Estimated by a model fitted to DFT

Q: What does ML-estimated r²SCAN+rVV10 give for TaAs$_2$(10$\bar{1}$) on a Hf$_2$Si(101) substrate?
A: The work per unit area to separate the interface into two free surfaces is 2.5 J/m².

Task: estimate the ML-estimated r²SCAN+rVV10 result for Im-3m Ta(100) on P63/mmc Dy(10-10).
Answer: work per unit area to separate the interface into two free surfaces 2.9 J/m²

Q: What does ML-estimated r²SCAN+rVV10 give for I4/mmm TiH2(112) on Im-3m Nb(110)?
A: The work per unit area to separate the interface into two free surfaces is 2.9 J/m².

Task: estimate the ML-estimated r²SCAN+rVV10 result for β-Co(100) on a LuS(100) substrate.
Answer: work per unit area to separate the interface into two free surfaces 2.2 J/m²

Task: estimate the ML-estimated r²SCAN+rVV10 result for TaN(11$\bar{2}$0) [P$\bar{6}$m2] on a KLuS$_2$(0001) substrate (remark: this method failed a lab check: work of separation).
Answer: work per unit area to separate the interface into two free surfaces 0.3 J/m²

Task: estimate the ML-estimated r²SCAN+rVV10 result for Sr(10$\bar{1}$0) on a PbS(111) substrate (remark: this method failed a lab check: work of separation).
Answer: work per unit area to separate the interface into two free surfaces 1.5 J/m²

Q: What does ML-estimated r²SCAN+rVV10 give for Au(110) on an YOF(0001) substrate (remark: this method failed a lab check: work of separation)?
A: The work per unit area to separate the interface into two free surfaces is 0.5 J/m².

Q: What does ML-estimated r²SCAN+rVV10 give for Ca(001) on ZrO$_2$($\bar{1}$11) (baddeleyite type) (remark: this method failed a lab check: a work of adhesion's change between two substrates)?
A: The reversible work per unit area to separate the interface into two free surfaces is 1.3 J/m².

Q: What does ML-estimated r²SCAN+rVV10 give for P4/nmm PrOCl(001) on P63mc CdBr2(0001)?
A: The work per unit area to separate the interface into two free surfaces is 0.2 J/m².

Task: estimate the ML-estimated r²SCAN+rVV10 result for NbIr$_3$(110) on an Al(110) substrate.
Answer: work per unit area to separate the interface into two free surfaces 6.3 J/m²

Q: What does ML-estimated r²SCAN+rVV10 give for Bi$_2$MgO$_6$(100) on a BaHCl(001) substrate?
A: The work per unit area to separate the interface into two free surfaces is 0.6 J/m².

Q: What does ML-estimated r²SCAN+rVV10 give for Pm-3m TaIr3(100) on I4/mmm TiAl3(101)?
A: The work per unit area to separate the interface into two free surfaces is 5 J/m².

Q: What does ML-estimated r²SCAN+rVV10 give for Ru(0001) on C49-type HfSi$_2$(101) (remark: this method has passed no lab check, and failed one on pairs that react)?
A: The reversible work per unit area to separate the interface into two free surfaces is 4.3 J/m².

Q: What does ML-estimated r²SCAN+rVV10 give for Ca(111) on TaN(001) (rock salt type) (remark: this method has passed no lab check, and failed one on pairs that react)?
A: The reversible work per unit area to separate the interface into two free surfaces is 1.5 J/m².

Q: What does ML-estimated r²SCAN+rVV10 give for CoGa(111) on a Ti$_2$InN(0001) substrate?
A: The work per unit area to separate the interface into two free surfaces is 5 J/m².

Task: estimate the ML-estimated r²SCAN+rVV10 result for tetragonal MoO$_2$(001) on a Rh(111) substrate.
Answer: work per unit area to separate the interface into two free surfaces 2.4 J/m²

Q: What does ML-estimated r²SCAN+rVV10 give for MnPt(001) on an In(110) substrate?
A: The work per unit area to separate the interface into two free surfaces is 2.6 J/m².

Q: What does ML-estimated r²SCAN+rVV10 give for P63/mmc La(0001) on P-3m1 La2O2S(01-11) (remark: this method failed a lab check: work of separation)?
A: The work per unit area to separate the interface into two free surfaces is 1.1 J/m².

Task: estimate the ML-estimated r²SCAN+rVV10 result for YAlO$_3$(001) on a ZrSe$_3$(001) substrate.
Answer: work per unit area to separate the interface into two free surfaces 0.4 J/m²

Q: What does ML-estimated r²SCAN+rVV10 give for Si(100) on a Ba$_2$CaWO$_6$(110) substrate?
A: The work per unit area to separate the interface into two free surfaces is 1.1 J/m².

Q: What does ML-estimated r²SCAN+rVV10 give for PtGe$_2$(010) on a hexagonal La(0001) substrate?
A: The work per unit area to separate the interface into two free surfaces is 2.6 J/m².

Q: What does ML-estimated r²SCAN+rVV10 give for TaC(100) on a KCl(110) substrate (remark: this method failed a lab check: work of separation)?
A: The work per unit area to separate the interface into two free surfaces is 0.5 J/m².

Task: estimate the ML-estimated r²SCAN+rVV10 result for BeSe(110) on a BaAl$_2$O$_4$(0001) substrate.
Answer: work per unit area to separate the interface into two free surfaces 1.1 J/m²

Task: estimate the ML-estimated r²SCAN+rVV10 result for Ta$_2$N(10$\bar{1}$0) on a PrMg(110) substrate.
Answer: work per unit area to separate the interface into two free surfaces 2.7 J/m²